Estimates for ideal, clean interfaces

Q: What does surrogate r2SCAN+rVV10 give for P6222 NbSi2(10-10) on P63/mmc WS2(0001) (remark: this method failed a lab check: work of separation)?
A: The W_sep is 0.93 J/m^2.

Q: What does surrogate r2SCAN+rVV10 give for P6_3/mmc Pt2Si3(0001)/P6_3/mmc niobium diselenide (0001)?
A: The W_sep is 1.06 J/m^2.